Surrogate-model predictions

ML-estimated hybrid DFT (HSE06) predicts that Cl at the Te position next to interstitial Mn in cadmium telluride (CdTe) has a binding energy ((Cl(Te)-Mn(i))⁺ from Cl(Te)⁺ + Mn(i)⁰, isolated defects minus complex) of 0.29 eV.
ML-hybrid DFT (HSE06) gives Ag on Ti's site next to Mo on Sr's site in tetragonal SrTiO3 (space group I4/mcm) a binding energy ((Ag(Ti)-Mo(Sr))⁻ from Ag(Ti)³⁻ + Mo(Sr)²⁺, isolated defects minus complex) of 0.56 eV.